Estimated by a model fitted to DFT

Calculations on a Li–F defect pair (Li(i)–F(i)) in monoclinic hafnium dioxide (P2_1/c, monoclinic) with surrogate HSE06 (remark: shallow levels aren't counted) yield a (0/2−) charge transition level above the VBM of 5.68 eV.